Within ML-r²SCAN, Pu3CCl (space group I-4m2) is found to have an estimated band gap of 0.00 eV.
Within ML-r²SCAN, Sn/SiGe (100) is found to have an interface energy of 0.53 J/m².
Within an ML model of the study of adsorption in HSE06+D4 (starting from r2SCAN's structures), the (001) facet of V2MoHg (space group #129) is found to have an adsorption energy of Cl by HSE06+D4 of -0.22 eV.
The (310) surface of Pd3Au2Ga2 (space group C2/m) was studied in ML-r²SCAN, where its surface energy equals 1.08 J/m2.
A neutral Al vacancy in Al6SnO11 (space group C2/m) (Al-rich) was studied in ML-r2SCAN+U, where its formation energy equals 12.79 eV.
Within an ML model of a dielectric-dependent hybrid+SOC, the β-Ga1.25Al0.75O3/β-Ga0.75Al1.25O3 heterojunction on β-Ga2O3(−201) (remark: this method failed a lab check) is found to have a hole barrier from the first layer into the second of 0.16 eV.
Within ML-r²SCAN, the (201) surface of AgS2 (space group Pa-3) is found to have a work function of 5.32 eV.
Mn2HfWO8 (space group Cmmm) was studied in ML-HSE, where its electronic permittivity equals 5.09.
A chromium-on-silver antisite defect (Cr_Ag) in AgCrTiSe4 (space group #46) was studied in ML-DD-RSH-CAM (remark: further charges may be stable), where its transition level above valence band (+1/0) equals 0.63 eV.
Within ML-r²SCAN, La2SnN (space group #194) is found to have a resistivity at 300 K of 62 μΩ cm.
amorphous SiO2/HfO2 with an oxide layer of 50% Ag and 50% Lu was studied in ML-r²SCAN (remark: a learned potential made the glass; this method failed a lab check; the HfO2 is largely crystalline), where its threshold shift equals -0.804 V.
Within ML-r2SCAN+rVV10, Ir (111) deposited on shcherbinaite-structured V2O5 (001) (remark: this method failed a lab check) is found to have a work of separation of 0.81 J/m².
Rh5Co2Zn (space group #140) was studied in ML-r²SCAN, where its plasma frequency equals 3.72 eV.
Within ML-HSE, the (010) facet of Ra4Sc2O7 (space group #63) (from the bulk band edges) is found to have an ionization potential of 3.97 eV.
SrDy2O4 (space group #62) (evaluated at temperature T = 300 K) was studied in ML-r²SCAN, where its isotopically pure lattice thermal conductivity equals 4.3 W/(m K).
Within ML-r2SCAN+rVV10 with HSE06 band edges, Cu3Au (111) deposited on SiO2 (001) (α-cristobalite type) is found to have an electron barrier of 3.54 eV.
Within ML-r²SCAN, a dilute Ta impurity in platinum (Pt) is found to have a heat of solution from its element of -3.84 eV.
Within ML-r2SCAN+rVV10, CaSb4Te7 (space group #164) is found to have a mean lattice thermal conductivity with one isotope of each element at 300 K by the Boltzmann equation in r2SCAN of 1.39 W/(m K).
amorphous Si34Al32Mg29Ti5 oxide was studied in ML-HSE (remark: a learned potential made the glass), where its estimated gap with tail states equals 4.81 eV.
glassy SiO2-SnO2-In2O3 (35.4 mol% SnO2 and 14.3 mol% In2O3, balance SiO2) was studied in ML-r2SCAN+rVV10 (remark: a learned potential made the glass), where its density equals 4.69 g/cm³.
Within an ML model of a dielectric-dependent hybrid+SOC, the β-Al0.75In0.5Ga0.75O3/β-Al1.25In0.5Ga0.25O3 heterojunction on β-Ga2O3(−201) (remark: this method failed a lab check) is found to have a hole barrier from the first layer into the second of 0.20 eV.
Within ML-HSE06+SOC, the In0.3125Ga0.6875As0.25Sb0.75/In0.8125Al0.1875As0.875Sb0.125 heterojunction on AlAs0.375Sb0.625(001) (remark: this method failed a lab check) is found to have an electron barrier from the first layer into the second of -0.37 eV.
Within ML-r2SCAN+rVV10, ordered CsMo3Te1.5S1.5 (space group #4) is found to have a bulk modulus of 30.6 GPa.
Fluorine substituting for oxygen (F_O) in C6H4CsNO3 (space group #14) was studied in ML-r2SCAN+rVV10 with HSE06 band edges (remark: further charges may be stable), where its transition level above valence band (+1/0) equals 1.85 eV.
Ge3As4 (space group #121) was studied in ML-r²SCAN, where its plasma frequency equals 1.31 eV.
The (211) surface of Tc3NiO (space group Pm-3m) was studied in ML-r²SCAN, where its work function equals 4.56 eV.
Within ML-r2SCAN+rVV10, KNaTcSnO6 (space group Fm-3m) is found to have a shear modulus of 104 GPa.
Mn13Mo2 (space group #2) was studied in ML-r²SCAN, where its plasma frequency equals 1.97 eV.
Within ML-r²SCAN, CaLaPdRh (space group #38) is found to have a plasma frequency of 1.78 eV.
CaCrAl11 (space group #12) was studied in ML-r²SCAN, where its plasma frequency equals 4.06 eV.
Within ML-r2SCAN+rVV10 with HSE06 band edges, monolayer BiOCl on Ti(0001) (remark: this method failed a lab check) is found to have an electron barrier of 0.70 eV.
The (100) facet of NbFe4B2 (space group #65) was studied in ML-RPBE, where its adsorption energy of H by RPBE equals -0.70 eV.